Estimates, from a fitted model

For each compound: ML-estimated static dielectric constant; ML-estimated band gap E_g [eV]; ML-estimated average volume per atom [Å³/atom]; ML-estimated isotropic shear modulus [GPa]
BaNbAsO2, 40, 0.74, 17.85, 55
CaSi2(LaO4)2, 13, 6.85, 13.44, 55
HfMgAs2RuO10, 10, 2.29, 12.98, 46.2
H2CO3, 3.7, 7.69, 9.91, 8.7
CeSi4Mg2O12, 7.7, 4.27, 11.77, 66
Sr3Ge2Te3S4, 11, 1.60, 28.4, 17.4
ordered Ca0.5Ba0.5Sc2O4, 20, 5.42, 13.06, 78
Mn2CoGe2O7, 10, 3.11, 11.88, 47.5
CeTiNbO6 (space group Pnma, No. 62), 43, 2.28, 12.80, 62
CdCS3, 12, 3.24, 20.1, 14.5
SrTaO2P, 42, 1.27, 15.91, 76
RbSb3I9Cl, 19, 2.05, 41.0, 6.4
Hf0.6Sn0.4Se2, 27, 0.95, 25.5, 21.4
GdTiNbO6, 31, 3.77, 12.24, 67
Gd2MnSrO6, 20, 2.25, 12.75, 73
Bi0.99Ce0.01P3O9, 11, 4.77, 13.31, 35.6
Cs3BaBiF8, 11, 4.94, 22.8, 12.8
CeIO4, 14, 2.97, 15.39, 33.6
Li2O0.3S0.7, 8, 4.58, 12.97, 40.0
BaNb2Y2O9, 37, 3.99, 13.68, 67
CoVO4, 10, 1.60, 11.34, 58
NaCuBr3, 6.8, 2.01, 26.5, 6.4
MnFeH5, 14, 2.55, 7.26, 44.1
AlSe, 8, 2.32, 24.3, 18.1